Neural-network predictions for real and hypothetical materials

At the ML-r2SCAN+rVV10 level, hexagonal TaBa3Se8 (space group P-6m2) shows an elastic constant (C13) of 26 GPa.
According to ML-r2SCAN+rVV10, Cu5SnS2 (space group I4/mmm) has an elastic constant (C13) of 38 GPa.
At the ML-r²SCAN level, tetragonal Mg2Pd9Ag (space group P4/mmm) shows an elastic constant (C13) of 132 GPa.
According to ML-r2SCAN+rVV10, tetragonal ScCoSi (space group P4/nmm) has an elastic constant (C13) of 75 GPa.
At the ML-r²SCAN level, orthorhombic Y3Pt3Zn (space group Cmcm) shows an elastic constant (C13) of 88 GPa.
At the ML-r²SCAN level, rhombohedral BiIrS2 (space group R-3m) shows an elastic constant (C13) of 55 GPa.
At the ML-r²SCAN level, orthorhombic Li4CuY (space group Imma) shows an elastic constant (C13) of 15 GPa.
At the ML-r²SCAN level, tetragonal Y5SbAg4 (space group P4/mmm) shows an elastic constant (C13) of 55 GPa.
According to ML-r²SCAN, GdTa2 (space group P63/mmc) has an elastic constant (C13) of 94 GPa.
At the ML-r2SCAN+rVV10 level, orthorhombic SrYCuTe2S (space group Cmcm) shows an elastic constant (C13) of 29 GPa.
At the ML-r²SCAN level, monoclinic BaSrCa2Zn2N4 (space group C2/c) shows an elastic constant (C13) of 46 GPa.
At the ML-r²SCAN level, monoclinic SrCa2Ni (space group C2/m) shows an elastic constant (C13) of 12 GPa.
At the ML-r²SCAN level, tetragonal Ru2SGa (space group P4/mmm) shows an elastic constant (C13) of 110 GPa.
According to ML-r²SCAN, MgTlF5 (space group P-1) has an elastic constant (C13) of 42 GPa.
At the ML-r2SCAN+rVV10 level, monoclinic Zn2InGa2AgS7 (space group C2) shows an elastic constant (C13) of 42 GPa.
At the ML-r²SCAN level, monoclinic TiNi2Te6W3Se2 (space group C2/m) shows an elastic constant (C13) of 22 GPa.
At the ML-r2SCAN+U level, triclinic CrAg2F6 (space group P-1) shows an elastic constant (C13) of 37 GPa.
At the ML-r²SCAN level, NdMn2O4 (space group I41/a) shows an elastic constant (C13) of 120 GPa.
At the ML-r²SCAN level, triclinic Co3B2 (space group P-1) shows an elastic constant (C13) of 170 GPa.
According to ML-r²SCAN, orthorhombic V6Rh5Mo (space group Immm) has an elastic constant (C13) of 170 GPa.
At the ML-r2SCAN+rVV10 level, tetragonal AgCdAuSnS4 (space group I-4) shows an elastic constant (C13) of 56 GPa.
According to ML-r²SCAN, Sc2CoIr (space group P4/mmm) has an elastic constant (C13) of 85 GPa.
According to ML-r²SCAN, hexagonal GdPdMn (space group P-62m) has an elastic constant (C13) of 71 GPa.
At the ML-r2SCAN+U level, rhombohedral ZnCoHf(PO4)3 (space group R3c) shows an elastic constant (C13) of 98 GPa.
At the ML-r2SCAN+rVV10 level, orthorhombic CdPbS2 (space group Pmc2_1) shows an elastic constant (C13) of 31 GPa.
According to ML-r²SCAN, NbVNP (space group P63mc) has an elastic constant (C13) of 157 GPa.
According to ML-r²SCAN, orthorhombic SrRhSi (space group Imma) has an elastic constant (C13) of 57 GPa.
At the ML-r2SCAN+rVV10 level, B11H16O3 (space group C2221) shows an elastic constant (C13) of 10 GPa.
At the ML-r²SCAN level, monoclinic NaSbO3 (space group C2/c) shows an elastic constant (C13) of 46 GPa.
At the ML-r²SCAN level, trigonal Zr4Rh2CO (space group P-3m1) shows an elastic constant (C13) of 128 GPa.
At the ML-r²SCAN level, orthorhombic Pt3Bi2Cu (space group Cmcm) shows an elastic constant (C13) of 106 GPa.
According to ML-r2SCAN+rVV10, BaAg2AlTe4 (space group I-42m) has an elastic constant (C13) of 31 GPa.